Machine-learning estimates, not calculations

Calculations on Li at a site normally held by Al immediately neighbouring a single Si atom replacing Al in α-Al2O3 with ML-estimated HSE06 (remark: shallow levels aren't counted) yield a position of the 0/-1 level above the VBM of 1.12 eV.
Calculations on an extra N atom between lattice sites adjacent to Na substituting for Ce in ceria (CeO2) (Fm-3m) with ML-predicted HSE06 (remark: shallow levels aren't counted) yield a +3/+2 ionization level above the VBM of 0.45 eV.